# ML estimates for real and hypothetical materials (not simulated directly)

Ba7Mg2Mn5O20 (R-3m) | ML-HSE06 hybrid DFT | electronic contribution to the dielectric constant: 4.46
Be(0001)/CaF<sub>2</sub>(111) interface | ML-r2SCAN+rVV10 with HSE06 band edges | Schottky barrier Φ<sub>n</sub>: 3.96 eV